Estimates, from a fitted model

Columns: ML-estimated band gap [eV]; ML-estimated volume per atom [Å³]; ML-estimated thermal conductivity [W/m·K]; ML-estimated high-frequency dielectric constant
Cd₀.₇₂Zn₀.₂₈Te: 1.67 31.8 2.61 7.2
Cu₀.₁₂₆Ag₀.₂₉₄Bi₂Se₃: 0.64 27.8 0.59 17.3
Mn₀.₆Zn₀.₄SiN₂: 3.70 10.74 9.4 4.79
Ga₉Cd₄CsSe₁₈: 2.43 26.3 1.46 6.1
InCrBa₂Se₅: 1.58 27.6 0.73 6.8
BaFe1.7184As0.0716Se3: 0.31 25.6 1.27 7.8
Sn₀.₉₆Cu₀.₀₄O₂: 3.79 11.81 55 3.99
AlAsSSe₃: 1.97 26.2 1.60 6.0
InTlBr₄: 3.49 34.2 0.425 3.85
Cs2Cd0.11Hg5.89S7: 1.62 27.6 0.485 6.0
InTe₂P₃O₁₁: 4.00 14.13 1.88 3.32
CsSClO₅: 5.19 18.70 1.05 2.49
SnHgAg₂Te₄: 0.33 32.4 0.80 12.4
monoclinic EuRbGeS₄ (P2₁): 1.72 26.4 1.20 5.2
AgBiP₂O₆: 3.19 13.99 1.40 3.61
TaF₃O: 5.24 13.15 2.69 3.07
TiBr3.2Cl0.8: 3.20 34.5 0.80 3.44
Sn₀.₇In₀.₃Ge₇: 0.52 23.6 3.76 19.4
Cs₀.₉₅Rb₀.₀₅SnI₃: 1.31 45.5 0.371 6.8
LiNi₀.₀₅Zn₀.₉₅PS₄: 2.83 21.1 2.28 4.63
monoclinic Zn₀.₉₉Cd₀.₀₁AgAsS₃ (C2/c): 2.12 20.9 0.64 6.8
Sr2.4Ba0.6N0.92O0.06Sb: 1.17 29.0 1.26 8.1
KNiI3: 1.54 34.1 0.76 4.27
SnTlNaS₃: 2.12 26.3 0.64 5.7
Tl₂Se₃: 1.08 28.1 0.54 10.7
Eu3Al2P4: 0.86 23.8 2.74 9.2
NbDyNa₄Se₂O₄: 2.67 17.17 1.26 4.22
BiK₄SbCl₁₂: 2.74 29.3 0.500 3.08
Cl5Pt2Rb: 2.13 26.0 1.23 3.94
EuZnNd5O10 (P21/c): 3.30 14.73 2.32 4.15
NbRbS₂O₇: 3.77 15.68 1.62 3.21
Ir₂Mo₃Br₁₀O₇: 1.34 23.6 1.51 5.3